Surrogate-model predictions for real and hypothetical materials

With ML-RPBE, we obtain for monoclinic BiSbAs(110) [Cm] an E_surf of 0.19 J/m^2.

With ML-r²SCAN, we obtain for orthorhombic InZnLiAsP(001) [Pmm2] an E_surf of 0.60 J/m^2.

With ML-r²SCAN, we obtain for monoclinic Zn2Be3La9Sb3S23(010) [P2/c] an E_surf of 0.55 J/m^2.

Calculations on the (10-10) surface of La3BeInS7 [P63] with ML-r²SCAN yield an E_surf of 0.63 J/m^2.

Calculations on triclinic Tl3Ac2Li3O7(001) [P-1] with ML-GGA-PBEsol yield an E_surf of 0.30 J/m^2.

Calculations on rhombohedral Ti2NS2(0001) [R-3m] with ML-r2SCAN+rVV10 yield an E_surf of 0.16 J/m^2.

Calculations on the (011) surface of MgBi2O4 [Pnnm] with ML-r2SCAN+rVV10 yield an E_surf of 0.59 J/m^2.

Calculations on tetragonal Co4Fe3Mn(110) [P4/mmm] with ML-r²SCAN yield an E_surf of 2.71 J/m^2.

With ML-r2SCAN+rVV10, we obtain for the (0001) surface of LaBi2Te4Cl [P3m1] an E_surf of 0.13 J/m^2.

Calculations on hexagonal GaNi2Si(11-20) [P-6m2] with ML-r²SCAN yield an E_surf of 1.69 J/m^2.

With ML-r²SCAN, we obtain for tetragonal AgPd5Se(001) [P4/mmm] an E_surf of 0.95 J/m^2.

With ML-r²SCAN, we obtain for triclinic V16PtCa7O48(110) [P-1] an E_surf of 0.56 J/m^2.